Estimates, from a fitted model

# ML-estimated linear thermal expansion coefficient [ppm/K]; ML-estimated thermal conductivity [W m⁻¹ K⁻¹]
Si1.8Ge0.2N2O | 2.8, 20.1
Fe-Mn compound Fe0.89Mn0.11 | 12, 36.0
CaGd4CrO10 | 10, 1.59
Ti6AlGeN4 | 10, 6.8
Sc2Te4Zr3 | 12, 4.95
Fe-Ta compound Fe0.6Ta0.4 | 9, 7.7
Zn-Cu compound Zn0.77Cu1.23 [Pm-3m, cubic] | 19, 147
LiRhF4 (lithium rhodium fluoride) | 19, 3.44
SrFe2As2O8 | 11, 2.07
Mo-Zn-Al compound Mo2ZnAl | 9, 24.7
Cr4Sn3O12 | 6.2, 6.4
TaTiC2 (tantalum titanium carbide) | 7.3, 41.7
ZrTiO6 (zirconium titanium oxide) | 7.7, 3.98
Na0.98Fe0.55Co0.45S2 (sodium iron cobalt sulfide) | 16, 3.02
Pd2Sb (palladium antimonide) | 15, 14.8
Ga2S2.92O0.08 | 9, 2.28
Pb0.552Cd0.273Ba0.0035Sr0.1715F2 [Fm-3m, cubic] | 22, 0.71
GdSbO4 | 6.9, 5.7
Mn0.97Mg0.02Ca0.01Ge0.15Si0.85O3 | 8, 2.52
Li-Mg compound Li0.13Mg0.87 | 27, 105
Ti0.2Zr0.8C0.96 | 7.5, 30.3
Pr3VO7 (praseodymium vanadium oxide) [Cmcm, orthorhombic] | 9, 1.23
Ru3(YO3)4 [I-43d, cubic] | 7.5, 3.93
Ba6LiSmSi3Ge | 16, 0.59
Pr0.9Ce0.1 | 10, 7.5
EuGa2Ge2O8 | 3.9, 2.72
Dy-Pd-Zn compound DyPdZn | 15, 18.9
Cu3Sb0.99Sn0.01Se4 | 10, 2.91
MgSb | 14, 2.90
MgTiS3 | 14, 1.89
Co0.97Sr0.03O (cobalt strontium oxide) | 13, 7.5
aluminum monosulfide | 12, 11.6